Neural-network predictions (not simulated directly)

## glassy lanthanum aluminum silicon oxide (Al/(La+Al+Si) = 0.29, Si/(La+Al+Si) = 0.26)
ML-r2SCAN results
remark: a learned potential made the glass
energy of formation per atom: -3.4 eV per atom

## glassy Ga–Sb–Te–Se (16 at.% Ga, 11 at.% Sb, 16 at.% Te and 57 at.% Se)
ML-r²SCAN+D3 results
remark: a learned potential made the glass
energy of formation per atom: -0.2 eV per atom

## glassy SiScAlON (24.6 at.% Si, 7.1 at.% Sc, 3.9 at.% Al, 61.1 at.% O and 3.2 at.% N)
ML-r2SCAN results
remark: a learned potential made the glass
energy of formation per atom: -3.0 eV per atom

## glassy Ge–Te (59 at.% Ge and 41 at.% Te)
ML-r²SCAN+D3 results
remark: a learned potential made the glass
energy of formation per atom: 0.1 eV per atom

## glassy SiLaAlON (30.3 at.% Si, 5.1 at.% La, 1.1 at.% Al, 50.8 at.% O and 12.7 at.% N)
ML-r2SCAN results
remark: a learned potential made the glass
energy of formation per atom: -2.6 eV per atom

## amorphous As13Se87
ML-r²SCAN+D3 results
remark: a learned potential made the glass
energy of formation per atom: 0.1 eV per atom

## glassy Si–As–Te–Se (26 at.% Si, 34 at.% As, 25 at.% Te and 15 at.% Se)
ML-r²SCAN+D3 results
remark: a learned potential made the glass
energy of formation per atom: 0.0 eV per atom

## amorphous Al10S90
ML-r²SCAN+D3 results
remark: a learned potential made the glass
energy of formation per atom: -0.2 eV per atom